Estimates for ideal, clean interfaces

* tetragonal W5Si3(100)/monoclinic Nb2Se3(10-1): surrogate r²SCAN+rVV10 interface separation energy 1.34 J/m^2